ML-r²SCAN gives ErBiO3 in P63mc a largest shear piezoelectric strain coefficient of 56 pC/N.